Ba3La6In3Ge2Ru (P-3m1) by ML-r²SCAN => modulus of rigidity (G) 16.9 GPa
ordered MgSe<sub>0.2</sub>S<sub>0.8</sub> (R3m) by ML-r²SCAN+rVV10 => modulus of rigidity (G) 20.9 GPa
Sn<sub>3</sub>SbMg<sub>2</sub> (P-3m1) by ML-r²SCAN+rVV10 => modulus of rigidity (G) 18.0 GPa
Ba3Ni2O7 (I4/mmm) by ML-r²SCAN => modulus of rigidity (G) 50 GPa
AgLaThCu<sub>2</sub>AuBi<sub>4</sub> (Cc) by ML-r²SCAN => modulus of rigidity (G) 35.7 GPa
Si<sub>2</sub>PdIr (P-3m1) by ML-r²SCAN => modulus of rigidity (G) 66 GPa
Ag<sub>3</sub>In<sub>2</sub>O<sub>4</sub> (R-3m) by ML-r²SCAN => modulus of rigidity (G) 29.3 GPa
Nb<sub>4</sub>CN<sub>4</sub> (I4/m) by ML-r²SCAN => modulus of rigidity (G) 163 GPa
BaPd<sub>3</sub>Ge (Imma) by ML-r²SCAN => modulus of rigidity (G) 26.1 GPa
Y<sub>4</sub>Cu<sub>3</sub>In (R-3m) by ML-r²SCAN => modulus of rigidity (G) 32.8 GPa
Co3Fe2Nb (P4/mmm) by ML-r²SCAN => modulus of rigidity (G) 98 GPa
V<sub>5</sub>Sn<sub>4</sub>Pd (P4/mmm) by ML-r²SCAN => modulus of rigidity (G) 56 GPa
Ag<sub>7</sub>CuCr<sub>8</sub>Th<sub>8</sub>S<sub>32</sub> (Fmm2) by ML-r²SCAN => modulus of rigidity (G) 30.0 GPa
Y<sub>4</sub>Ni<sub>6</sub>Al<sub>23</sub> (C2/m) by ML-r²SCAN => modulus of rigidity (G) 76 GPa
CsYb<sub>3</sub>O<sub>2</sub>N<sub>2</sub> (P2<sub>1</sub>/m) by ML-r²SCAN+rVV10 => modulus of rigidity (G) 53 GPa
Ca<sub>4</sub>Ti<sub>9</sub>Si<sub>4</sub>S<sub>30</sub> (C2/m) by ML-r²SCAN => modulus of rigidity (G) 20.3 GPa
Si<sub>2</sub>MnSnO<sub>4</sub> (P2/c) by ML-r²SCAN+U => modulus of rigidity (G) 27.0 GPa
TlGe<sub>18</sub>As<sub>6</sub> (P-31m) by ML-r²SCAN => modulus of rigidity (G) 19.6 GPa
Y<sub>3</sub>ReB<sub>7</sub> (Cmcm) by ML-r²SCAN => modulus of rigidity (G) 150 GPa
TlFeI<sub>4</sub> (Pnna) by ML-r²SCAN+U+rVV10 => modulus of rigidity (G) 5.5 GPa
LiAg<sub>3</sub>Cu<sub>12</sub>O<sub>8</sub> (R-3m) by ML-r²SCAN+U => modulus of rigidity (G) 8.1 GPa
Ga<sub>18</sub>Fe<sub>15</sub>Co<sub>2</sub>Si<sub>4</sub> (Pmmm) by ML-r²SCAN => modulus of rigidity (G) 73 GPa
La5IrGe2 (Pbam) by ML-r²SCAN => modulus of rigidity (G) 23.8 GPa
BaMgPt<sub>2</sub>Zn (I-4m2) by ML-r²SCAN => modulus of rigidity (G) 27.4 GPa